Approximate values from a learned model

| Formula | Symmetry | Theory | Result |
|---|---|---|---|
| Ba2ZnUO6 | Fm-3m | ML-HSE | optical permittivity ε_opt 4.19 |
| YMgAuO3 | P-1 | ML-PBEsol+U | optical permittivity ε_opt 5.12 |
| anhydrite III (anhydrous calcium sulfate) | P6_222, no. 180 | ML-r²SCAN | optical permittivity ε_opt 2.39 |
| BaAg2TiSe4 | I222, no. 23 | ML-HSE | optical permittivity ε_opt 7.34 |
| Ag2Mg3S4 | P4_2/nmc, no. 137 | ML-r²SCAN | r2SCAN electronic dielectric constant 4.74 |
| KLaTeO5 | Pnma | ML-r²SCAN | r2SCAN electronic dielectric constant 3.44 |
| K3Al2Bi3 | Cmcm, no. 63 | ML-r2SCAN and r2SCAN+rVV10 | optical permittivity ε_opt 9.5 |
| BiMn2PaO8 | I-4m2, no. 119 | ML-r2SCAN+U and PBEsol+U | optical permittivity ε_opt 8.9 |
| TlHgSbTe3 | Cmc21 | ML-r2SCAN and r2SCAN+rVV10 | optical permittivity ε_opt 20.0 |
| SrInVO5 | C2/c, no. 15 | ML-r²SCAN | optical permittivity ε_opt 3.86 |
| Gd3LuTe2S12 | P1, no. 1 | ML-HSE | optical permittivity ε_opt 7.85 |
| CdAl2S4 | Fd-3m | ML-HSE | optical permittivity ε_opt 5.60 |
| KLi2NbSi4O12 | C2, no. 5 | ML-r2SCAN and HSE06 | optical permittivity ε_opt 2.69 |
| Ba2Au2O3 | C2/m | ML-HSE | optical permittivity ε_opt 4.24 |
| ordered Ba0.25Sr0.75La2SnSe5 | P1, no. 1 | ML-HSE | optical permittivity ε_opt 7.71 |
| MgFeAs4O12 | C2/c, no. 15 | ML-r2SCAN+U and HSE06 | optical permittivity ε_opt 3.10 |
| Be2InSbTe2 | Pbam, no. 55 | ML-r²SCAN | r2SCAN electronic dielectric constant 9.5 |
| Sc2B4O9 | C2, no. 5 | ML-HSE | optical permittivity ε_opt 3.03 |
| MgSnO2 | C2/c | ML-r²SCAN | optical permittivity ε_opt 5.80 |
| CdUS4 | Cmmm, no. 65 | ML-HSE | optical permittivity ε_opt 7.38 |
| TiTaO4 | I4_1md, no. 109 | ML-HSE06, on the structure from r2SCAN+U | HSE06 electronic dielectric constant 4.98 |
| AuNb(PO4)2 | C2/m, no. 12 | ML-HSE | optical permittivity ε_opt 3.12 |
| NaAlTeS | C2/c, no. 15 | ML-r²SCAN | r2SCAN electronic dielectric constant 4.64 |
| CaFeMoO4 | I4/m, no. 87 | ML-HSE | optical permittivity ε_opt 4.89 |